Estimated by a model fitted to DFT

Task: estimate the ML-estimated r2SCAN+rVV10 result for P-6m2 WN(10-10) on I-42d AgInSe2(110) (remark: this method failed a lab check: work of separation).
Answer: W_sep 0.42 J/m²

Q: What does ML-estimated r2SCAN+rVV10 give for P63/mmc Mg(0001) on F-43m AlSb(111)B (remark: this method failed a lab check: work of separation)?
A: The W_sep is 0.89 J/m².

Q: What does ML-estimated r2SCAN+rVV10 give for cubic Rb2PtCl6(100) with a cubic Mo3Si(100) overlayer (remark: this method failed a lab check: work of separation)?
A: The W_sep is 0.66 J/m².

Task: estimate the ML-estimated r2SCAN+rVV10 result for cubic NaBr(110) with a hexagonal Ti(0001) overlayer (remark: this method failed a lab check: work of separation).
Answer: W_sep 0.79 J/m²